# Values estimated by a neural network for real and hypothetical materials

With ML-r2SCAN, we obtain for tetragonal Ag9AlBi2 [P4/mmm] a plasma frequency of 5.76 eV.